Estimated by a model fitted to DFT

Compound; Method; Remark; Ideal work of separation [J/m2]
bismuth (0001) [R-3m] grown on iron platinum (101) [P4/mmm]; ML-r²SCAN+rVV10; -; 1.59
F-43m GaAs(110) on R-3m CaGa2As2(11-20); ML-r²SCAN+rVV10; -; 0.85
ThGe (100) [Fm-3m] grown on Cu3Sn (001) [Pmmn]; ML-r²SCAN+rVV10; -; 1.88
Pnma Cr3C(011) on R-3c Ga2O3(01-12); ML-r²SCAN+rVV10; this method failed a lab check: work of separation; 3.1